Estimates, from a fitted model

Hf4Al4Si3C4 / ML-estimated electrical resistivity / 45.2 μΩ·cm